Machine-learning estimates, not calculations

When the +2 state of Cd_i in zinc-blende InP is calculated with ML-predicted r2SCAN, the kinetic barrier to long-range diffusion is 0.78 eV.
When a complex of a Se atom occupying an O site and a V_Ti vacancy in anatase TiO2 (space group I41/amd) is calculated with ML-predicted HSE06 (remark: shallow levels aren't counted), the transition level above valence band (-2/-4) is 2.64 eV.
When the Si_Hf-Co_i complex in monoclinic HfO2 (space group P21/c) is calculated with ML-HSE06, the binding energy (positive if they attract) (Si_Hf(0) + Co_i(+1) → Si_Hf–Co_i(+1)) is 1.09 eV.
We ran ML-predicted HSE06 on the nearest-neighbour configuration of the C_i defect and an extra C atom between lattice sites in wurtzite GaN (space group P63mc) and found that its binding energy associated with C_i(+1) + C_i(+1) → C_i–C_i(+2) is 2.04 eV.
We ran surrogate HSE06 on B on Si's site next to Y on Si's site in quartz (SiO2) (space group P3221) (remark: shallow levels aren't counted) and found that its ε(0/-1) above the valence band maximum is 2.24 eV.
When tungsten replacing a gallium atom beside nitrogen replacing an arsenic atom in zinc-blende GaAs (space group F-43m) is calculated with ML-predicted HSE06, the Fermi-level-dependent binding energy at the valence band's top is -0.11 eV.
When a complex of the Zn monovacancy and Cu at an interstitial site at nearest-neighbour separation in wurtzite ZnO is calculated with ML-predicted HSE06, the reaction energy gain for v_Zn(-1) + Cu_i(+1) → v_Zn–Cu_i(0) is 3.46 eV.
When the Fe interstitial directly beside the C_Al substitutional defect in alpha-Al2O3 (space group R-3c) is calculated with ML-estimated HSE06, the binding energy (positive if they attract) (C_Al(-1) + Fe_i(0) → C_Al–Fe_i(-1)) is 3.12 eV.